Approximate values from a learned model for possibly hypothetical materials (not simulated directly):

Compound & Space group & Case & Method & Remark & Result \\
\hline
Co(Si) alloy at 400 K & - & - & ML-r²SCAN & - & free energy of segregation to grain boundaries -0.31 eV \\
cubic Ag(111) on orthorhombic GeS(001), fit 3 & - & - & ML-r2SCAN+rVV10 with HSE06 band edges & this method failed a lab check & electron barrier 0.98 eV \\
HfSiO4–largely disordered Zr3Rh interface & - & - & ML-r²SCAN & a learned potential made the glass & unrelaxed work of separation 3.09 J/m² \\
Zn2SeS & I-42d & (102) surface & ML-r²SCAN & - & ionization potential 6.13 eV \\
NiCsCl3 & P6_3/mmc, no. 194 & 300 K & ML-r2SCAN+U & - & isotopically pure lattice thermal conductivity 1.74 W/(m K) \\
SnPtPu2 & Cmcm, no. 63 & - & ML-r²SCAN & - & energy of formation -0.87 eV per atom \\
ScTe & Fm-3m, no. 225 & paired Sc-on-Te and Te-on-Sc antisites, charge: 0 & ML-r²SCAN & - & energy to exchange two nearby atoms 5.45 eV \\
CuZn(110) on top of TiAl-terminated Ti3AlN(001) & - & - & ML-r2SCAN+rVV10 & this method failed a lab check & work of separation 2.87 J/m² \\
amorphous Zr0.6Hf0.4O2 on InGaSb2 & - & - & ML-r2SCAN with hybrid band edges & a learned potential made the glass; this method failed a lab check & electron barrier 2.58 eV \\
amorphous Ge58Pb15Te14Se13 & - & - & ML-r2SCAN with HSE06's shift & a learned potential made the glass; this method failed a lab check & estimated Tauc gap 0.40 eV \\
La3Ti2O10 & C2/m & - & ML-r2SCAN+U & without LO-TO splitting & top optical phonon 863 cm⁻¹ \\
amorphous Al53Ta23Mg24 oxide & - & - & ML-r²SCAN & a learned potential made the glass & estimated gap with tail states 4.00 eV \\